ML-r2SCAN meta-GGA gives HoV7O19 [Cmcm] (temperature: 300) a mean lattice thermal conductivity with one isotope of each element at 300 K by the Boltzmann equation in r2SCAN of 1.73 W/(m K).

ML-HSE06 hybrid DFT gives amorphous Si86Ta8Al6 oxide (remark: a learned potential made the glass) an estimated gap with tail states of 5.55 eV.

ML-HSE06 hybrid DFT gives manganese(II) perrhenate [No. 164] an electronic permittivity of 3.07.

ML-r2SCAN meta-GGA predicts that the (010) face of Mg13Zn3InSe16S [No. 8] has an ionization potential of 5.13 eV.

an ML model of the study of adsorption in HSE06+D4 (starting from r2SCAN's structures) gives the (010) face of In3AsN4 [No. 31] an adsorption energy of O by HSE06+D4 of 1.97 eV.

ML-r2SCAN+rVV10 predicts that amorphous S0.66Ga0.2Ge0.14 (remark: a learned potential made the glass) has a density of 2.97 g/cm³.

ML-r2SCAN meta-GGA gives Sr4MgZnMo2O12 [No. 2] an electronic permittivity of 4.68.

ML-r2SCAN+rVV10 gives NbB2(10-11) covered by MgTiO3(01-12) (remark: this method failed a lab check) a work of separation of 1.50 J/m².

ML-r2SCAN with hybrid band edges gives the amorphous HfO1.71N0.19–GaN interface (remark: a learned potential made the glass; this method failed a lab check) an electron barrier of 1.59 eV.

ML-r2SCAN+rVV10 with HSE06 band edges gives the rhombohedral Al2O3(0001)/BaMg2Bi2(10-11) heterointerface, lattice match 2 a valence offset (film less substrate) of -4.93 eV.

ML-r2SCAN, quasi-harmonic to first order predicts that Zn2Al2O5 [No. 160] has a mean linear thermal expansion at 300 K by r2SCAN of 5.1 10⁻⁶/K.

ML-r2SCAN meta-GGA predicts that the crystalline In/amorphous Al2O3 interface (remark: a learned potential made the glass) has a unrelaxed work of separation of 0.38 J/m².

ML-HSE06 hybrid DFT gives the (010) face of AcAlN2 [No. 26] (from the bulk band edges) an ionization potential of 2.53 eV.

ML-r2SCAN+rVV10 with HSE06 band edges predicts that the LaYO3(100)/hexagonal MoS2(0001) heterointerface has a valence offset (film less substrate) of -0.89 eV.

ML-r2SCAN meta-GGA gives the (10-13) face of Zr4Ag2C3 [No. 164] a surface energy of 1.59 J/m².

ML-r2SCAN+rVV10 with HSE06 band edges gives a Li-on-Be substitution in Ag2BeSnSe4 [No. 82] (Δμ at the growth limit of lowest defect ΔHf) (remark: further charges may be stable) a formation energy with Fermi level in mid gap of 0.26 eV.

ML-r2SCAN+rVV10 predicts that Na3TaTe2Se2 [Cmm2] has a hole mass of 1.15 m_e.

an ML model of a dielectric-dependent hybrid + spin-orbit coupling gives the LaAl0.75Sc0.25O3/BiAlO3 interface (substrate: SrTiO3(001)) (remark: this method failed a lab check) a hole barrier from the first layer into the second of -0.72 eV.

ML-HSEsol gives CuAuICl [Cc] a static dielectric constant of 5.78.

ML-r2SCAN+rVV10 predicts that Ca3SnH2 [No. 63] has an estimated band gap of 0.48 eV.

ML-r2SCAN meta-GGA gives the Nb3Tl/amorphous ZrO2 interface (remark: a learned potential made the glass) a unrelaxed work of separation of 1.48 J/m².

ML-r2SCAN meta-GGA predicts that Sr2BeSi2O7 [Pm] has an electronic permittivity by r2SCAN of 2.78.

ML-r2SCAN+rVV10 with HSE06 band edges gives a Li-on-Mg substitution in MgCdTe2 [No. 115] (Δμ at the growth limit of lowest defect ΔHf) (remark: further charges may be stable) a formation energy with Fermi level in mid gap of 0.21 eV.

ML-r2SCAN+U gives RbVO2 [No. 2] (remark: without LO-TO splitting) a highest zone-center phonon frequency of 687 cm⁻¹.